Rough figures, taken from calculations and perturbed at random.

According to approximate HSE06, the binding energy of the complex (> 0 is attractive) for (F$_{O}$-V$_{Ga}$)$^{-}$ formed from F$_{O}^{+}$ + V$_{Ga}^{2-}$ for F on O's site next to a vacancy of Ga in β-Ga2O3 (C2/m) (remark: the host may rearrange around v_Ga(-2); v_Ga can rearrange into a lower defect) equals 2.18 eV.
The approximate r2SCAN prediction for the binding energy of the complex (> 0 is attractive) for (Ga$_{Si}$-Cu$_{i}$)$^{0}$ formed from Ga$_{Si}^{-}$ + Cu$_{i}^{+}$ of Ga on Si's site next to interstitial Cu in diamond cubic Si (Fd-3m) is about 0.3 eV.
The approximate HSE06 binding energy of the complex (> 0 is attractive) for (F$_{O}$-La$_{Hf}$)$^{+}$ formed from F$_{O}^{+}$ + La$_{Hf}^{0}$ for a fluorine dopant on an oxygen site next to a lanthanum dopant on a hafnium site in HfO$_2$ (Pca2$_1$) is 0.1 eV.
Question: For an arsenic dopant on a silicon site next to the silicon vacancy in quartz (SiO$_2$) (P3$_2$21) (remark: As_Si–v_Si(+1) may not be converged), what is the binding energy of the complex (> 0 is attractive) for p-type limit, E$_F$ = E$_v$ in approximate HSE06? Answer: about 0.97 eV.
The binding energy of the complex (> 0 is attractive) for (V$_{O}$-V$_{O}$)$^{4+}$ formed from V$_{O}^{2+}$ + V$_{O}^{2+}$ that approximate r2SCAN assigns to the oxygen vacancy next to the oxygen vacancy in cubic Sc$_2$O$_3$ (Ia-3) is about -0.5 eV.
When a fluorine dopant on an oxygen site next to fluorine at an interstitial site in ZnGaInO$_4$ (P2/m, an ordered alloy) (remark: F_i can rearrange into a lower defect) is treated with approximate HSE06, the binding energy of the complex (> 0 is attractive) for p-type limit, E$_F$ = E$_v$ is 0.21 eV.
Based on approximate HSE06, the binding energy of the complex (> 0 is attractive) for E$_F$ = E$_v$ + E$_g$/2 for a lithium dopant on a zinc site next to a magnesium dopant on a zinc site in ZnGaInO$_4$ (P2/m, an ordered alloy) is estimated at about 0.68 eV.
For an aluminum dopant on a gallium site next to a nitrogen dopant on an oxygen site in monoclinic Ga$_2$O$_3$, the approximate HSE06 binding energy of the complex (> 0 is attractive) for (Al$_{Ga}$-N$_{O}$)$^{-}$ formed from Al$_{Ga}^{0}$ + N$_{O}^{-}$ is about -0.23 eV.
